Estimated by a model fitted to DFT

BaMoO₄ (101) deposited on PbF₂ (111) by surrogate r2SCAN+rVV10 -> work of separation 0.48 J/m2
IrGe (101) deposited on NbGa₃ (101) by surrogate r2SCAN+rVV10 -> work of separation 3.05 J/m2
P-6m2 WC(10-10) on Fm-3m PbS(110) by surrogate r2SCAN+rVV10 (remark: this method failed a lab check: work of separation) -> work of separation 1.07 J/m2
rhombohedral BaTiO₃ (11-20) deposited on Tl₂PtCl₆ (110) by surrogate r2SCAN+rVV10 -> work of separation 0.37 J/m2
K(110) on ThO2(111) (fluorite structure) by surrogate r2SCAN+rVV10 (remark: this method failed a lab check: a work of adhesion's change between two substrates) -> work of separation 0.29 J/m2
CaMoO₄ (001) (scheelite structure)–Cu (001) interface by surrogate r2SCAN+rVV10 (remark: this method failed a lab check: a work of adhesion's change between two substrates) -> work of separation 0.7 J/m2
Pm-3m HfIr3(111) on Fm-3m CoSi2(111) by surrogate r2SCAN+rVV10 -> work of separation 4.35 J/m2
V₃Sb (110) deposited on ScPt₃ (111) by surrogate r2SCAN+rVV10 -> work of separation 4.71 J/m2
RhF₃ (01-12) deposited on SrMg₂Sb₂ (0001) by surrogate r2SCAN+rVV10 -> work of separation 2 J/m2
Fd-3m Si(110) on I-42m Cu2ZnGeSe4(001) by surrogate r2SCAN+rVV10 -> work of separation 0.9 J/m2
MgAl₂O₄ (001) (spinel structure)–Au (111) interface by surrogate r2SCAN+rVV10 (remark: this method failed a lab check: a work of adhesion's change between two substrates) -> work of separation 0.72 J/m2
HoTl (110) deposited on YTaO₄ (001) by surrogate r2SCAN+rVV10 (remark: this method failed a lab check: work of separation) -> work of separation 1.5 J/m2
SrCl₂ (110) deposited on ZnSnAs₂ (110) by surrogate r2SCAN+rVV10 -> work of separation 0.34 J/m2
CoPt (001) deposited on AlNbO₄ (20-1) by surrogate r2SCAN+rVV10 (remark: this method failed a lab check: work of separation) -> work of separation 0.88 J/m2
Cmcm TaB(001) on I-4 BAsO4(100) by surrogate r2SCAN+rVV10 (remark: this method failed a lab check: work of separation) -> work of separation 2.98 J/m2
Ba₂BiSbO₆ (11-20) deposited on MnO₂ (100) by surrogate r2SCAN+rVV10 -> work of separation 1.46 J/m2